formula; space group; system; functional; remark; result
Sb3HfTe8; R-3m, rhombohedral; -; ML-HSE06 hybrid DFT; -; estimated bandgap 0.0 eV
amorphous Ag17Ge22Al15S46; -; -; ML-r2SCAN+rVV10; a learned potential made the glass; tensile modulus 49 GPa
Sc2Po3; R-3m; Sc migration by the vacancy mechanism, charge: 3, path: the easiest; ML-r2SCAN+rVV10 on a learned potential's paths; -; Em 1.3 eV
monolayer ZrS2 on VS2; -; -; ML-r2SCAN+rVV10 with HSE06 band edges; this method failed a lab check; electron injection barrier 0.6 eV
NaH2PO2(001) surface; C2/c, monoclinic; from the bulk band edges; ML-HSE06 hybrid DFT; -; valence band maximum below the vacuum level 7.2 eV
Cs2HPO3; Pnma; -; ML-r2SCAN meta-GGA; -; high-frequency dielectric constant 2.5
SixHf1−xO2 (x = 0.6) on top of ML molybdenum diselenide; -; -; ML-r2SCAN with hybrid band edges; "a learned potential made the glass; this method failed a lab check"; conduction-band offset (Si0.6Hf0.4O2 minus MoSe2) 2.2 eV
a-Ga28.8Y11.2O60; -; -; ML-HSE06 hybrid DFT; a learned potential made the glass; estimated gap with tail states 4.4 eV